# Properties predicted by machine learning for possibly hypothetical materials

Task: estimate the ML-r²SCAN result for titanium niobium oxide glass (Ti0.67Nb0.33O2.165) (remark: a learned potential made the glass).
Answer: static dielectric constant 29.6

Task: estimate the ML-r²SCAN result for Ge-Ga-Te glass (43 at.% Ga and 14 at.% Te, balance Ge) (remark: a learned potential made the glass).
Answer: static dielectric constant 20.7

Task: estimate the ML-r²SCAN result for Al27.1Si11.6O56.4N4.9 glass (remark: a learned potential made the glass).
Answer: static dielectric constant 7.42

Q: What does ML-r²SCAN give for S-Sb-Ge glass (33 at.% Sb and 21 at.% Ge, balance S) (remark: a learned potential made the glass)?
A: The static dielectric constant is 19.4.

Task: estimate the ML-r²SCAN result for (Ge0.73Zr0.27)O2 glass (remark: a learned potential made the glass).
Answer: static dielectric constant 9.3

Task: estimate the ML-r²SCAN result for amorphous Te10Sb6Se84 (remark: a learned potential made the glass).
Answer: static dielectric constant 13.0

Q: What does ML-r²SCAN give for amorphous Si64Ti26Nb10 oxide (remark: a learned potential made the glass)?
A: The static dielectric constant is 6.90.

Task: estimate the ML-r²SCAN result for Al22.3Si13.4Sc4.9O43.4N16.1 glass (remark: a learned potential made the glass).
Answer: static dielectric constant 9.2